{"compound": "orthorhombic CaZr6B10Pb", "space_group": "Imma, no. 74", "method": "ML-r2SCAN meta-GGA", "Drude plasma frequency [eV]": 3.08}
{"compound": "cubic Rb2TeCl6 (110) on top of RuB4 (101) (Pnma)", "method": "ML-r²SCAN+rVV10 with HSE06 band edges", "valence band step from the substrate to the film [eV]": -1.59}
{"compound": "monoclinic TiCuNb2O8", "space_group": "P2/c, no. 13", "method": "ML-r2SCAN meta-GGA", "r2SCAN-calculated ε_inf": 6.18}
{"compound": "orthorhombic BaLuCuTe3", "space_group": "Cmcm, no. 63", "system": "vacancy-mediated Cu self-diffusion, ion charge: 1, path: the easiest", "method": "ML-HSE06 on a learned potential's paths", "barrier height for migration [eV]": 1.42}